Crystal	Space group	System	Method	Formation energy E_f [eV]
hexagonal yttrium aluminum nitride (Y4AlN3)	#194	neutral Al-site vacancy (V_Al), in the aluminum-rich limit	ML-DFT (r2SCAN)	1.78
orthorhombic zirconium palladium germanide (ZrPdGe)	#62	neutral Pd-site vacancy (V_Pd), in the palladium-rich limit	ML-DFT (r2SCAN)	2.22
KTi2N3	I4/mmm	neutral N vacancy, N-rich	ML-DFT (r2SCAN)	2.98
rhombohedral Li4O12Sb3Ta	#146	neutral O-site vacancy (V_O), in the oxygen-rich limit	ML-DFT (r2SCAN)	3.59
monoclinic Ga6O15SbSmY2	#14	neutral O-site vacancy (V_O), in the oxygen-rich limit	ML-DFT (r2SCAN)	4.10
Y2PdZn	Amm2	neutral Zn vacancy, Zn-rich	ML-DFT (r2SCAN)	1.22
tetragonal tantalum niobium germanide (TaNb2Ge)	#82	neutral Ge-site vacancy (V_Ge), in the germanium-rich limit	ML-DFT (r2SCAN)	3.87
hexagonal ruthenium sesquisilicide	#194	neutral Si-site vacancy (V_Si), in the silicon-rich limit	ML-DFT (r2SCAN)	1.53